| compound | functional | remark | contact angle θ [degrees] |
|---|---|---|---|
| Ti(0001) on MgSiN2(100) (β-NaFeO2 type) | ML-r2SCAN+rVV10 | this method failed a lab check | 68 |
| Cr(110) on TiAl-terminated Ti3AlC(001) (antiperovskite type) | ML-r2SCAN+rVV10 | this method failed a lab check | 87 |
| Ni(111) on Li2O(111) (antifluorite type) | ML-r2SCAN+rVV10 | this method failed a lab check | 135 |
| Re(0001) on Ti-terminated Ti5Si3(10−11) (Mn5Si3 type) | ML-r2SCAN+rVV10 | this method failed a lab check | 70 |